Machine-learning estimates, not calculations

Q: What does surrogate r2SCAN give for migration of the Ti interstitial in hexagonal SiC (silicon carbide) (P6_3mc) (4H, q = +4)?
A: The migration barrier is 2.46 eV.